# Learned estimates of DFT results for materials that may not exist

ML-HSE06, on the structure from r²SCAN+U gives Co₆MnO₈ (space group Fm3̄m, No. 225) an electronic permittivity of 5.01.
ML-HSE06 gives As₂OF₄ (space group C2/c, No. 15) an electronic permittivity of 2.58.
ML-HSE06 gives Pb₃P₂O₇ (space group Imma, No. 74) an electronic permittivity of 3.93.
ML-HSE06 gives Sr₂TaZnGeN₅ (space group I4/mmm, No. 139) an electronic permittivity of 6.10.